Output of a DFT surrogate (not calculations).

Q: What does ML-r2SCAN+D4 give for SbSe5 (space group Cmcm)?
A: The bulk modulus B is 27.1 GPa.

Q: What does ML-r2SCAN+rVV10 give for amorphous Si29B46N16C9 at 2.203 g/cm³ (remark: a learned potential made the glass)?
A: The Young's modulus of elasticity is 160 GPa.

Q: What does an ML model of a dielectric-dependent hybrid + spin-orbit coupling give for a NaNbO₃/CaSnO₃ heterostructure (substrate: SrTiO₃(001)) (remark: this method failed a lab check)?
A: The CBO (CaSnO₃ − NaNbO₃) is 1.10 eV.

Task: estimate the ML-r2SCAN meta-GGA result for amorphous W56B44 (remark: a learned potential made the glass).
Answer: ρ 15.40 g/cm^3

Task: estimate the ML-HSE06 hybrid DFT result for LiCr₄Ti(CO)₂₀(C₂HNF₂)₃(CN)F₂ (space group P1, triclinic).
Answer: estimated electronic band gap 2.51 eV

Q: What does ML-r2SCAN meta-GGA give for Ga₁₄Ge₄₁Te₆Se₃₉ glass (at.%) (remark: a learned potential made the glass)?
A: The low-frequency dielectric constant is 20.3.

Q: What does ML-r2SCAN+rVV10 give for Hf9Al2PdS6 (space group P1)?
A: The shear modulus is 63 GPa.

Q: What does ML-r2SCAN meta-GGA give for the (111) surface of Sn3SiS8 (space group Cmmm)?
A: The surface energy per unit area is 0.26 J/m2.